Estimates, from a fitted model

For each compound: ML-estimated volume per atom [Å³]; ML-estimated bulk modulus [GPa]; ML-estimated Debye characteristic temperature [kelvin]
CsAuO0.8S0.2, 28 23.0 119
BaBe₂BCl₃O₃, 16.6 46.1 352
K₂VFeF₇, 14.4 55 363
BaI₂·2H₂O, 18.8 19.6 174
CuHg₂AlS₃.₉₈Te₀.₀₂, 21 68 224
KH₅S₃, 17.9 9.3 213
K3FeH12C6O18, 11.2 21.8 314
BaBi2Ga2O7, 17.0 63 265
Tb₂Te₃, 31 54 203
Zn₅P₆H₂₂N₂S₂₂, 16.5 15.6 238
GeSb, 26 40.8 218
Pb₂Fe₂CoMo₂S₁₂, 22 35.9 222
Na2N8O13, 12.7 19.4 269
PtNi₄Sb, 12.8 194 289
Hf₄P₃, 17.5 158 327
Na₂CoSe₂, 23 29.1 213